ML estimates for possibly hypothetical materials

[ML-r2SCAN+rVV10 with HSE06 band edges] tetragonal GeO2(110)/cubic CuI(100), fit 2: valence band offset E_v(GeO2) − E_v(CuI) = -3.18 eV
[ML-r2SCAN+rVV10 with HSE06 band edges] cubic AlP(110)/α-AlAsO4(01-12): valence band offset E_v(AlP) − E_v(AlAsO4) = 3.16 eV
[ML-r2SCAN+rVV10 with HSE06 band edges] cubic C(100)/cubic La2Hf2O7(110): valence band offset E_v(C) − E_v(La2Hf2O7) = 1.66 eV
[ML-r2SCAN+rVV10 with HSE06 band edges] anti-Ruddlesden-Popper Ca4P2O(001)/hexagonal BN(0001): valence band offset E_v(Ca4P2O) − E_v(BN) = 3.09 eV
[ML-r2SCAN+rVV10 with HSE06 band edges] trigonal BeF2(10-10)/cubic HfO2(111): valence band offset E_v(BeF2) − E_v(HfO2) = -3.42 eV
[ML-r2SCAN+rVV10 with HSE06 band edges] cubic NaF(100)/trigonal BaMg2Bi2(0001), fit 2: valence band offset E_v(NaF) − E_v(BaMg2Bi2) = -6.71 eV
[ML-r2SCAN+rVV10 with HSE06 band edges] cubic RbBr(100)/orthorhombic Bi2SiO5(110): valence band offset E_v(RbBr) − E_v(Bi2SiO5) = -0.32 eV
[ML-r2SCAN+rVV10 with HSE06 band edges] γ-Sr2GeSe4(100)/pyrochlore La2Zr2O7(110): valence band offset E_v(Sr2GeSe4) − E_v(La2Zr2O7) = 1.59 eV
[ML-r2SCAN+rVV10 with HSE06 band edges] Fd-3m ZnGa2O4(100) on I-4 Cu2ZnSnSe4(100): valence band offset E_v(ZnGa2O4) − E_v(Cu2ZnSnSe4) = -3.27 eV
[ML-r2SCAN+rVV10 with HSE06 band edges] tetragonal ZnP2(001)/cation-ordered rock-salt Li3NbO4(110): valence band offset E_v(ZnP2) − E_v(Li3NbO4) = 3.02 eV
[ML-r2SCAN+rVV10 with HSE06 band edges] orthorhombic BaI2(001)/hexagonal BeO(10-10): valence band offset E_v(BaI2) − E_v(BeO) = 2.49 eV
[ML-r2SCAN+rVV10 with HSE06 band edges] Pnma LaGaO3(110) on I41/amd HfGeSe4(110): valence band offset E_v(LaGaO3) − E_v(HfGeSe4) = -2.25 eV
[ML-r2SCAN+rVV10 with HSE06 band edges] tetragonal CuBSe2(101)/cubic Xe(100): valence band offset E_v(CuBSe2) − E_v(Xe) = 3.22 eV
[ML-r2SCAN+rVV10 with HSE06 band edges] I-42d AgInS2(110) on F-43m InP(110): valence band offset E_v(AgInS2) − E_v(InP) = -0.34 eV
[ML-r2SCAN+rVV10 with HSE06 band edges] orthorhombic LaAsTe(001)/tetragonal CuInSe2(110): valence band offset E_v(LaAsTe) − E_v(CuInSe2) = 0.54 eV
[ML-r2SCAN+rVV10 with HSE06 band edges] P-3m1 Pr2O2Se(0001) on P63/mmc MoSe2(0001) (remark: 4f levels left out): valence band offset E_v(Pr2O2Se) − E_v(MoSe2) = 0.38 eV
[ML-r2SCAN+rVV10 with HSE06 band edges] cubic CaS(100)/orthorhombic Sb2S3(101): valence band offset E_v(CaS) − E_v(Sb2S3) = 0.29 eV
[ML-r2SCAN+rVV10 with HSE06 band edges] P-3m1 SrMg2N2(0001) on R-3c GaBO3(10-11): valence band offset E_v(SrMg2N2) − E_v(GaBO3) = 3.52 eV
[ML-r2SCAN+rVV10 with HSE06 band edges] rhombohedral NiCl2(0001)/cubic BaSnO3(110), fit 2: valence band offset E_v(NiCl2) − E_v(BaSnO3) = -0.44 eV
[ML-r2SCAN+rVV10 with HSE06 band edges] tetragonal Ba2ZnN2(001)/trigonal SrGeTeO6(11-20): valence band offset E_v(Ba2ZnN2) − E_v(SrGeTeO6) = 3.89 eV
[ML-r2SCAN+rVV10 with HSE06 band edges] stannite Ag2ZnSnS4(110)/CdS2(100) (I4/mcm): valence band offset E_v(Ag2ZnSnS4) − E_v(CdS2) = -0.59 eV
[ML-r2SCAN+rVV10 with HSE06 band edges] Fm-3m HfO2(110) on Cmcm Ta3N5(001): valence band offset E_v(HfO2) − E_v(Ta3N5) = -1.55 eV
[ML-r2SCAN+rVV10 with HSE06 band edges] P-3m1 Ge2Sb2Te5(0001) on I41/amd HfSiO4(101): valence band offset E_v(Ge2Sb2Te5) − E_v(HfSiO4) = 2.24 eV
[ML-r2SCAN+rVV10 with HSE06 band edges] antiperovskite Sr3BiN(110)/sodalite-type Ca4Al6O13(100): valence band offset E_v(Sr3BiN) − E_v(Ca4Al6O13) = 4.65 eV
[ML-r2SCAN+rVV10 with HSE06 band edges] monoclinic TiS3(001)/zircon-type ZrSiO4(110): valence band offset E_v(TiS3) − E_v(ZrSiO4) = 3.46 eV
[ML-r2SCAN+rVV10 with HSE06 band edges] tetragonal NiF2(110)/cubic Ag2O(110): valence band offset E_v(NiF2) − E_v(Ag2O) = -2.53 eV
[ML-r2SCAN+rVV10 with HSE06 band edges] rhombohedral Sb2Te3(0001)/hexagonal GaN(11-20): valence band offset E_v(Sb2Te3) − E_v(GaN) = 1.23 eV
[ML-r2SCAN+rVV10 with HSE06 band edges] P4/nmm NdOCl(001) on Fm-3m SrTe(100) (remark: 4f levels left out): valence band offset E_v(NdOCl) − E_v(SrTe) = -3.17 eV
[ML-r2SCAN+rVV10 with HSE06 band edges] cubic CdS(110)/rhombohedral AlF3(01-12): valence band offset E_v(CdS) − E_v(AlF3) = 5.45 eV
[ML-r2SCAN+rVV10 with HSE06 band edges] Pca21 HfO2(100) on Pnma SrZnO2(100), fit 2: valence band offset E_v(HfO2) − E_v(SrZnO2) = -1.81 eV
[ML-r2SCAN+rVV10 with HSE06 band edges] cubic GaN(110)/orthorhombic Sb2Se3(100): valence band offset E_v(GaN) − E_v(Sb2Se3) = -0.87 eV
[ML-r2SCAN+rVV10 with HSE06 band edges] cubic BaF2(111)/cubic SrS(100): valence band offset E_v(BaF2) − E_v(SrS) = -4.40 eV